Machine-learning estimates, not calculations

Fm-3m Au(111) on I4/mcm CuAl2(211) was studied in ML-r2SCAN+rVV10, where its interface separation energy equals 2.56 J/m². C2/m NbTe2(20-1) on Fm-3m K2Te(111) was studied in ML-r2SCAN+rVV10 (remark: this method failed a lab check: work of separation), where its interface separation energy equals 0.29 J/m². tetragonal platinum(II) sulfide (100) grown on trigonal hafnium disulfide (0001) was studied in ML-r2SCAN+rVV10, where its interface separation energy equals 0.88 J/m². Within ML-r2SCAN+rVV10, cubic nickel monoaluminide (110) grown on orthorhombic calcium zirconate (001) (remark: this method failed a lab check: work of separation) is found to have an interface separation energy of 1.36 J/m². Within ML-r2SCAN+rVV10, lead (111) deposited on Ti-terminated Ti2GaC (0001) (remark: this method has passed no lab check, and failed one on pairs that react) is found to have a work of interfacial separation per unit area of 2.79 J/m². tetragonal TiGa3 (112) grown on tetragonal zirconia (001) was studied in ML-r2SCAN+rVV10 (remark: this method failed a lab check: work of separation), where its interface separation energy equals 1.47 J/m². cubic silver (110) grown on trigonal CaZn2P2 (0001) was studied in ML-r2SCAN+rVV10 (remark: this method failed a lab check: work of separation), where its interface separation energy equals 1.23 J/m². P6/mmm YCu5(0001) on P4/mmm NbIr(101) was studied in ML-r2SCAN+rVV10, where its interface separation energy equals 4.01 J/m². Within ML-r2SCAN+rVV10, cubic TmTl (110) grown on tetragonal Ba4As2O (001) (remark: this method failed a lab check: work of separation) is found to have an interface separation energy of 0.94 J/m². Within ML-r2SCAN+rVV10, Pmn21 Ag3AsS4(010) on R-3m Th3N4(0001) is found to have an interface separation energy of 1 J/m². trigonal V6C5 (0001) grown on monoclinic titanium trisulfide (001) was studied in ML-r2SCAN+rVV10 (remark: this method failed a lab check: work of separation), where its interface separation energy equals 2.14 J/m². orthorhombic YGe (111) grown on hexagonal cadmium selenide (10-10) was studied in ML-r2SCAN+rVV10 (remark: this method failed a lab check: work of separation), where its interface separation energy equals 0.92 J/m².